Estimates for ideal, clean interfaces

rhombohedral KHoS2 (10-14) with an orthorhombic perovskite NdRhO3 (001) overlayer by estimated r²SCAN+rVV10 => separation work 1.08 J/m^2
hexagonal InGaO3 (11-20) with a tetragonal MgSiAs2 (101) overlayer by estimated r²SCAN+rVV10 => separation work 1.39 J/m^2
cubic CdF2 (111) with a cubic BaF2 (111) overlayer by estimated r²SCAN+rVV10 => separation work 0.6 J/m^2
P-3m1 Ag2F(01-11) on Pm-3n Mo3Ge(111) by estimated r²SCAN+rVV10 => separation work 2.78 J/m^2
cubic TiC (100) with a cubic FeRh (110) overlayer by estimated r²SCAN+rVV10 => separation work 3.14 J/m^2
cubic LaPt2 (110) with an α-Ti3SiC2 (0001) overlayer by estimated r²SCAN+rVV10 => separation work 3.91 J/m^2
monoclinic Ni3Sn4 (20-1) with an orthorhombic V6Si5 (010) overlayer by estimated r²SCAN+rVV10 => separation work 2.92 J/m^2
P-6m2 MoP(0001) on I4/mcm Mo2B(001) by estimated r²SCAN+rVV10 => separation work 5.67 J/m^2
cubic BAs (100) with a tetragonal TaO2 (100) overlayer by estimated r²SCAN+rVV10 (remark: this method failed a lab check: work of separation) => separation work 0.74 J/m^2
monoclinic NbTe2 (20-1) with a hexagonal La (0001) overlayer by estimated r²SCAN+rVV10 => separation work 2.12 J/m^2
cubic RbAu (110) with a L12 ThRh3 (110) overlayer by estimated r²SCAN+rVV10 (remark: this method failed a lab check: work of separation) => separation work 1.7 J/m^2
orthorhombic CaSnO3 (100) with an orthorhombic BaMgF4 (010) overlayer by estimated r²SCAN+rVV10 => separation work 1.01 J/m^2
hexagonal Tc (10-11) with a tetragonal TiAl (101) overlayer by estimated r²SCAN+rVV10 => separation work 5.27 J/m^2
P21/m TaS3(10-2) on P-6m2 NbN(10-10) by estimated r²SCAN+rVV10 => separation work 0.35 J/m^2
orthorhombic MoP2 (111) with a tetragonal Sn (101) overlayer by estimated r²SCAN+rVV10 => separation work 1.54 J/m^2
cubic LuS (100) with a cubic MgAg (100) overlayer by estimated r²SCAN+rVV10 => separation work 1.28 J/m^2
Pm-3m BaSnO3(110) on P63/mmc MoS2(0001) by estimated r²SCAN+rVV10 => separation work 0.4 J/m^2
P21 Te2O5(001) on P63mc GaN(10-10) by estimated r²SCAN+rVV10 => separation work 1.32 J/m^2
matlockite-type PbBrF (001) with a monoclinic As2Se3 (010) overlayer by estimated r²SCAN+rVV10 => separation work 0.24 J/m^2
P-62m Pd2Si(10-10) on P-3m1 Ta2C(10-10) by estimated r²SCAN+rVV10 => separation work 4.74 J/m^2
monoclinic Ba2Bi2O5 (10-1) with a NaCl-type InTe (111) overlayer by estimated r²SCAN+rVV10 (remark: this method failed a lab check: work of separation) => separation work 0.37 J/m^2
Pm-3m Ti3InN(111) on Fd-3m LuIr2(111) by estimated r²SCAN+rVV10 => separation work 5.1 J/m^2
tetragonal HgCdTe2 (100) [zincblende (110)] with a hexagonal Nb2AlC (0001) overlayer by estimated r²SCAN+rVV10 (remark: this method failed a lab check: work of separation) => separation work 2.54 J/m^2
tetragonal RbAgO (101) with an anosovite-type Ta3N5 (001) overlayer by estimated r²SCAN+rVV10 => separation work 1.18 J/m^2